# A fitted model's guesses for possibly hypothetical materials

We ran ML-hybrid DFT (HSE06) on Mg2Zn5FeSnS9 in Cm and found that its predicted energy gap is 2.0 eV.
When Ta0.48Ti0.22Zr0.22Y0.08O2.2 glass is calculated with ML-r2SCAN with HSE06's shift (remark: a learned potential made the glass; this method failed a lab check), the predicted Tauc optical gap is 4.4 eV.
When the PbHfO3/LaxBi1−xLuO3 (x = 0.5) heterojunction, (001) orientation, at the in-plane lattice constant of CaHf0.25Ti0.75O3 is calculated with an ML model of a dielectric-dependent hybrid + spin-orbit coupling (remark: this method failed a lab check), the band offset CBM(La0.5Bi0.5LuO3) − CBM(PbHfO3) is 1.0 eV.
We ran ML-hybrid DFT (HSE06) on aluminum incorporated on the silicon sublattice in SiP2O7 (silicon diphosphate) in P6_3/m (remark: further charges may be stable) and found that its E(0/-) - E_VBM is 0.9 eV.
We ran ML-DFT (r2SCAN) on a dilute Mn solute in P in Fm-3m and found that its ΔH_sol (elemental solute reference) is -0.8 eV.
When CaMg2N2 in P-3m1 (temperature: 300) is calculated with ML-DFT (r2SCAN), the average LTC at room temperature excluding isotope scattering, from r2SCAN Boltzmann transport calculations is 14 W/(m·K).
We ran ML-DFT (r2SCAN) on a (10-12)-oriented ordered LaAs0.5P0.5 surface in P6_3/mmc and found that its work function is 2.8 eV.
When Zr0.79Ti0.08Si0.07Al0.06O1.97 glass is calculated with ML-r2SCAN with HSE06's shift (remark: a learned potential made the glass; this method failed a lab check), the predicted Tauc optical gap is 4.6 eV.
When Hf5Zr5Ge4 in Pmm2 is calculated with ML-DFT (r2SCAN), the predicted energy gap is 0.0 eV.
We ran ML-hybrid DFT (HSE06) on cesium calcium protactinium oxide (Cs3Ca2PaO6) in C2/m and found that its predicted energy gap is 4.5 eV.
When the Pt3Sn(111)/fluorite-structured ThO2(111) interface is calculated with ML-r2SCAN+rVV10 (remark: this method failed a lab check), the ideal work of separation is 1.0 J/m².
When Te0.3Ge0.27Se0.26Si0.17 glass is calculated with an ML model of a learned potential, the mass density is 4.4 g cm⁻³.
We ran ML-r2SCAN+rVV10 on WSSe monolayer (Se side down) in contact with Pd(110) and found that its ideal work of separation (unrelaxed) is 1.3 J/m².
When the a-ZrO2–crystalline Mo3Ta interface, with 2 O/nm² at the interface is calculated with ML-DFT (r2SCAN) (remark: a learned potential made the glass), the work of separation W_sep without relaxation is 3.1 J/m².
When amorphous Sb24Ge34Ga9Se33 is calculated with an ML model of a learned potential, the mass density is 5.1 g cm⁻³.
We ran ML-r2SCAN+rVV10 on amorphous Ge73Zn14Sn13 oxide (remark: a learned potential made the glass) and found that its E_form is -1.7 eV/atom.
We ran ML-DFT (r2SCAN) on potassium copper phosphide (K2CuP2) in Cmcm (at T = 300 K) and found that its lattice contribution to thermal conductivity in the isotopically pure limit is 1.1 W/(m·K).
When a (1 2 1)-oriented Tl2GeS4 surface in Pnma is calculated with ML-r2SCAN+rVV10, the surface energy σ is 0.3 J/m².
We ran ML-r2SCAN+rVV10 with HSE06 band edges on GeTe(11-20) (R3m) on top of NaInSe2(11-20) (R-3m) and found that its band offset VBM(GeTe) − VBM(NaInSe2) is 1.6 eV.
We ran ML-r2SCAN+rVV10 on BeO(11-20) (P6_3mc) on top of PdSi(011) (Pnma) (remark: this method failed a lab check) and found that its ideal work of separation is 0.7 J/m².
When the Al(111)/Nb-terminated 211 MAX-structured Nb2AlC(0001) interface is calculated with ML-r2SCAN+rVV10 (remark: this method failed a lab check), the ideal work of separation is 4.0 J/m².
When a-AlLaO3 on top of MoS2 monolayer is calculated with ML-r2SCAN with hybrid band edges (remark: a learned potential made the glass; this method failed a lab check), the conduction band discontinuity (barrier for electrons) is 3.4 eV.
When the BaTiO3/LaAlxLu1−xO3 (x = 0.5) heterojunction, (001) orientation, at the in-plane lattice constant of NaTaO3 is calculated with an ML model of a dielectric-dependent hybrid + spin-orbit coupling (remark: this method failed a lab check), the band offset CBM(LaAl0.5Lu0.5O3) − CBM(BaTiO3) is 3.4 eV.
We ran ML-DFT (r2SCAN) on the In–Zr antisite pair in Sc-Zr-In compound Sc4ZrIn3 in I4/mmm (charge: 0) and found that its close anti-site pair energy is 0.3 eV.
We ran ML-r2SCAN+rVV10 on MgGe2Se5 in Cmcm and found that its bulk modulus is 27 GPa.
When the (011) surface of Ca2PrSi4 in Immm is calculated with an ML model of the study of adsorption in HSE06 (starting from r2SCAN's structures), the E_ads(C) from HSE06 is 2.9 eV.
When a (0 0 1)-oriented surface of copper cadmium aluminum sulfide (CuCd2AlS4) in I-42m (from the bulk band edges) is calculated with ML-DFT (r2SCAN), the valence band maximum below the vacuum level is 4.8 eV.
We ran ML-r2SCAN+rVV10 with HSE06 band edges on In(110) (I4/mmm) on top of WS2(0001) (P6_3/mmc) (remark: this method failed a lab check) and found that its electron injection barrier is 0.5 eV.
When a (0001)-oriented surface of Ir-Ga compound Ir2Ga7 in P-3m1 is calculated with ML-DFT (r2SCAN), the work function is 4.3 eV.
When CuGaMo2O8 in C2/c is calculated with ML-hybrid DFT (HSE06), the high-frequency dielectric constant ε_∞ is 8.0.
We ran ML-DFT (r2SCAN) on Zr4Ti3Ni2Pd15Se11 in P-6m2 and found that its bulk modulus is 127 GPa.
When BP(100) (F-43m) on top of Hf2N2S(0001) (P-3m1) is calculated with ML-r2SCAN+rVV10 with HSE06 band edges, the band offset VBM(BP) − VBM(Hf2N2S) is 1.1 eV.